Estimates from a network trained on simulations:

At the ML-HSE06 with spin–orbit coupling level, the Ge/SiGe (Ge content 12.5%) interface, pseudomorphic on Si<sub>0.5625</sub>Ge<sub>0.4375</sub>(110) (remark: this method failed a lab check) shows a conduction band offset of Si<sub>0.875</sub>Ge<sub>0.125</sub> with respect to Ge of -0.31 eV.

According to ML-r²SCAN+rVV10 with HSE06 band edges, I41/a BaWO4(001) on Cmcm Ta3N5(110) has a valence band offset of BaWO<sub>4</sub> with respect to Ta<sub>3</sub>N<sub>5</sub> of -2.86 eV.

At the ML-DFT (r2SCAN) level, monoclinic Au<sub>5</sub>Mg<sub>5</sub>Pd<sub>2</sub> [#12] shows an estimated VBM–CBM gap of 0.00 eV.

According to ML-hybrid DFT (HSE06), tetragonal CaEuRb<sub>2</sub>Sb<sub>2</sub> [#115] has an estimated VBM–CBM gap of 1.85 eV.

At the ML-DFT (r2SCAN) level, triclinic Hf<sub>2</sub>Li<sub>2</sub>MoO<sub>11</sub>W [#2] shows a formation energy from the elements of -2.80 eV atom⁻¹.

At the ML-DFT (r2SCAN) level, monoclinic B<sub>6</sub>Co<sub>12</sub>Si<sub>2</sub>Y(1 1 -2) [#15] shows a surface formation energy of 2.48 J/m^2.

At the ML-DFT-LDA level, tetragonal Ge<sub>2</sub>MoPb [#123] shows a G of 46.3 GPa.

At the ML-r²SCAN+rVV10 level, BaIn2Se4 [I422] shows a G of 17.1 GPa.

According to ML-DFT (r2SCAN), an isolated S impurity in bcc Cr has a ΔH<sub>sol</sub> (elemental solute reference) of 1.29 eV.

According to ML-r²SCAN+rVV10, the (20-21) surface of GeZr5 [P6/mmm] has an electron work function of 3.67 eV.

According to ML-r²SCAN with HSE06 band edges, a BaSi contact on CdS(10-10) (remark: this method failed a lab check) has an n-type Schottky barrier height of -0.22 eV.

At the ML-r²SCAN+rVV10 with HSE06 band edges level, Pm-3m CsBr(110) on 6H SiC(10-10), fit 3 shows a valence band offset of CsBr with respect to SiC of -1.62 eV.

According to ML-DFT (r2SCAN), vanadium in hexagonal close-packed cobalt at 550 K has an intergranular segregation free energy of -0.16 eV.

According to ML-DFT (r2SCAN), Fe and P on each other's sites in HfFeCoSi2P [Pnma] (charge: 0) has a formation energy of a pair of neighbouring anti-site defects of 2.86 eV.

According to ML-DFT (r2SCAN), an isolated Mn impurity in bcc Ta has a ΔH<sub>sol</sub> (elemental solute reference) of 0.27 eV.

According to ML-DFT (r2SCAN), a ZrAl<sub>3</sub> contact on InP(110) has an interfacial energy of 0.83 J/m^2.